1. Fe2RuZr3 (space group P4/mmm): ML-r²SCAN v_t 2.9 km/s